ML-DFT (r2SCAN) gives triclinic Co2O8SrTb (No. 2) a shear modulus of 35.4 GPa.